Learned estimates of DFT results for materials that may not exist.

When NH4RbCd2F6 (Pmn2_1, orthorhombic) is calculated with ML-HSE06, the estimated band gap is 5.41 eV.